Approximate values: calculated results with some random noise added.

For reference, the approximate HSE06 (0 0 1) in-plane migration barrier for Mo_i migration in trigonal La2O3 (lanthanum(III) oxide) (No. 164, hexagonal, q=+2) (remark: The lowest form's or the saddle's largest moves, in the smaller cell and then in HSE06, add up to over 0.8 Å, so HSE06's value is less sure; If the spin changes on the way, to 2 unpaired electrons, the barrier in r2SCAN could be as low as 2.43 eV; If the spin changes on the way, to 2 unpaired electrons, the barrier in HSE06 could be as low as 2.43 eV) is about 2.66 eV.
Next is germanium replacing aluminum complexed with zirconium replacing aluminum in alpha-aluminium oxide, where approximate PBE0 puts the E_bind (energy released on pairing) for Ge_Al^{1-} + Zr_Al^{1-} -> (Ge_Al-Zr_Al)^{2-} at about 1.30 eV.
The approximate HSE06 prediction for the metastable (5-/6-) defect level below the bottom of the conduction band of fluorine replacing oxygen complexed with tantalum replacing hafnium in monoclinic ordered Hf0.5Zr0.5O2 (No. 7, ordered alloy phase) (remark: F_O–Ta_Hf(-6) may not be converged; some electrons of F_O–Ta_Hf(-6) may be the host's own) is -0.2 eV.
Within the approximate HSE06 approximation, the (1+/0) defect level below the bottom of the conduction band for a silicon antisite on the hafnium site complexed with yttrium replacing hafnium in zircon-type hafnium orthosilicate (remark: the host may rearrange around Si_Hf–Y_Hf(+1)) takes the value about 6.09 eV.
[approximate r2SCAN] The VBM of Al0.25Ga0.75N relative to GaN for the interface of Al0.25Ga0.75N on GaN(0001) is about -0.08 eV.
The entry for arsenic replacing silicon complexed with a missing germanium atom in zinc-blende Si0.5Ge0.5 (No. 216, ordered alloy phase) (remark: As_Si–v_Ge(+1) can rearrange into a lower defect; As_Si–v_Ge(0) can rearrange into a lower defect; at or just beyond a band edge in HSE06) records the approximate r2SCAN (1+/0) defect level above the top of the valence band as about 0.07 eV.
We consider vacancy-mediated silicon diffusion on the rhodium sublattice in Rh (metallic rhodium), for which the approximate r2SCAN activation energy for diffusion (Ea) is 2.6 eV.
Within approximate r2SCAN+rVV10, the work of separation without relaxation for the ZrSe3 monolayer/VS2 interface comes to 0.4 J m-2.
Within approximate PBE0, the E_bind (energy released on pairing) for Y_Hf^{1-} + H_i^{1-} -> (Y_Hf-H_i)^{2-} for yttrium replacing hafnium complexed with a hydrogen interstitial in baddeleyite-type hafnium dioxide comes to about 0.03 eV.
Evaluating the E_bind (energy released on pairing) for Ga_Zn^{1+} + Na_Zn^{1-} -> (Ga_Zn-Na_Zn)^{0} for Ga on Zn's site next to Na on Zn's site in wurtzite ZnO (P63mc) (remark: a level of Na_Zn may be missing) with approximate r2SCAN gives 0.62 eV.
For Li dissolved in Cu at 800 K, the approximate r2SCAN GB segregation free energy is -0.55 eV.
We report the approximate HSE06 E_bind (energy released on pairing) for Hf_Zr^{0} + Sc_Zr^{0} -> (Hf_Zr-Sc_Zr)^{0} for hafnium replacing zirconium complexed with scandium replacing zirconium in monoclinic zirconium oxide as 0.1 eV.
Using approximate r2SCAN, we find that the (1+/0) defect level above the top of the valence band for substitutional germanium complexed with substitutional phosphorus in cubic C (carbon) (No. 227) is about 3.8 eV.
In this work, the E_bind (energy released on pairing) for neutral defects for zinc replacing gallium complexed with a lithium interstitial in beta-gallia (No. 12) at the approximate HSE06 level is about 3.67 eV.
